Estimates from a network trained on simulations for real and hypothetical materials.

ML-r2SCAN+rVV10 with HSE06 band edges run on CaTiO3(100) (Pnma) on top of ZnSe(110) (F-43m) finished: valence offset (film less substrate) = -2.88 eV
ML-r2SCAN+rVV10 with HSE06 band edges run on P63/mmc TlInS2(10-12) on Pmc21 AlInN2(100) [wurtzite (11-20)] finished: valence offset (film less substrate) = 0.92 eV
ML-r2SCAN+rVV10 with HSE06 band edges run on GdTaO4(001) (P2/c) on top of MgS(100) (Fm-3m) (remark: 4f levels left out) finished: valence offset (film less substrate) = -2.30 eV
ML-r2SCAN+rVV10 with HSE06 band edges run on ZrO2(100) (P42/nmc) on top of AlP(110) (F-43m) finished: valence offset (film less substrate) = -3.33 eV
ML-r2SCAN+rVV10 with HSE06 band edges run on Na2O(111) (Fm-3m) on top of Li2O(111) (Fm-3m) finished: valence offset (film less substrate) = 0.49 eV
ML-r2SCAN+rVV10 with HSE06 band edges run on PbSb2O6(10-12) (P-31m) on top of CuNbO2(1-102) (R-3m) finished: valence offset (film less substrate) = -2.07 eV
ML-r2SCAN+rVV10 with HSE06 band edges run on KBr(100) (Fm-3m) on top of ZnAs2(100) (P21/c) finished: valence offset (film less substrate) = -3.03 eV
ML-r2SCAN+rVV10 with HSE06 band edges run on BaCu2Se2(101) (Pnma) on top of K2HgO2(001) (I4/mmm) finished: valence offset (film less substrate) = 1.97 eV
ML-r2SCAN+rVV10 with HSE06 band edges run on Fm-3m SrF2(110) on I41/a ZrGeO4(112) finished: valence offset (film less substrate) = -1.95 eV
ML-r2SCAN+rVV10 with HSE06 band edges run on FeSi(100) (P213) on top of InGaO3(11-20) (P63/mmc) finished: valence offset (film less substrate) = 2.36 eV
ML-r2SCAN+rVV10 with HSE06 band edges run on MgCl2(0001) (P-3m1) on top of Ge(110) (Fd-3m), lattice match 3 finished: valence offset (film less substrate) = -4.32 eV
ML-r2SCAN+rVV10 with HSE06 band edges run on MgSiAs2(101) (I-42d) on top of Ge(111) (Fd-3m), lattice match 3 finished: valence offset (film less substrate) = -0.93 eV